Machine-learned estimates follow: all values approximate what the named method would give, and none is a calculation or measurement. Some random noise has been added.

The short answer is that the ML-predicted r²SCAN minimum segregation energy (interface minus semiconductor interior, at the most favourable site) for an interstitial C atom at the Ge(100) face beneath a layer of La (fcc) (remark: an idealized interface) is -4.11 eV.
Note on S at a site normally held by Si where IrO2 meets Si(110) (remark: an idealized interface): interfacial segregation energy with ML-predicted r²SCAN is -4.28 eV.
Within the ML-predicted r²SCAN approximation, the dopant segregation energy (positive if the dopant prefers the semiconductor interior to every interface site) for H at an interstitial site placed at the LaSi-on-Ge(110) interface (remark: an idealized interface) takes the value -1.14 eV.
For the solute segregation energy (energy with the dopant at its preferred interface site less that with it in the semiconductor) of P occupying one Si site at the junction of LaCu2 and Si(100) (remark: an idealized interface), ML-predicted r²SCAN yields -1.6 eV.
As for an interstitial vanadium atom at the buried interface of Ca5Si3 (relaxed from COD 1525743)-covered Ge(111) (remark: an idealized interface), the bulk-to-interface transfer energy (dopant energy at the best interface site minus that in the semiconductor) with ML-predicted r²SCAN comes out at -1.6 eV.
We consider the AuGa2 (fluorite type)/SiGe(100) interface with substitutional Ga (remark: an idealized interface), for which the ML-predicted r²SCAN segregation energy per atom (most stable interface position minus a position inside the semiconductor) is -0.5 eV.
The entry for the Gd3Si5 (AlB2 type with ordered vacancies)/Ge(111) interface with an extra Na atom between lattice sites (remark: an idealized interface) records the ML-predicted r²SCAN bulk-to-interface segregation energy as about -0.51 eV.
The interface segregation energy (lowest-energy interface site minus semiconductor bulk site) for one Li atom in an interstitial position at the plane of contact between amorphous SiO1.22N0.52 and Si(100) (remark: an idealized interface; a learned potential made the glass), according to ML-predicted r²SCAN, is -1.66 eV.
ML-predicted r²SCAN puts the dopant segregation energy for P occupying one Si site at the interface that Si(111) forms with Rh2Si (remark: an idealized interface) at about -0.9 eV.
The value we adopt for the ML-predicted r²SCAN segregation energy (energy change on moving the dopant from inside the semiconductor to its most stable interface site) of the Pd interstitial at the junction of Mo3Ge and Si(111) (remark: an idealized interface) is -1.87 eV.
Based on ML-predicted r²SCAN, the bulk-to-interface transfer energy (dopant energy at the best interface site minus that in the semiconductor) for one P atom in place of a host Si atom at the interface between ReSi and SiGe(100) (remark: an idealized interface) is estimated at -1.3 eV.
We consider In occupying one Si site at the interface between Pt2Ge and Si(111) (remark: an idealized interface), for which the ML-predicted r²SCAN bulk-to-interface segregation energy is -1.1 eV.
For the HfMo2 (relaxed from COD 1522747)/Si(100) interface with one Al atom in place of a host Si atom (remark: an idealized interface), ML-predicted r²SCAN gives the segregation energy (best interface site versus semiconductor bulk, negative values favour pile-up) as -1.2 eV.
Our ML-predicted r²SCAN estimate of the segregation energy (dopant energy at the best interface site minus that inside the semiconductor) for N on a host lattice site at the interface between Ag and SiGe(100) (remark: an idealized interface) is -1.85 eV.
Density functional theory with ML-predicted r²SCAN puts the segregation energy per atom (most stable interface position minus a position inside the semiconductor) for YC2 on Ge(111) with one In atom in place of a host Ge atom at the interface (remark: an idealized interface) at -1.1 eV.
With ML-predicted r²SCAN, the segregation energy (minimum dopant energy over interface sites minus its energy within the semiconductor) for ScRh3 (relaxed from COD 2310176) on SiGe(100) with an interstitial Ti atom at the interface (remark: an idealized interface) is -1.9 eV.
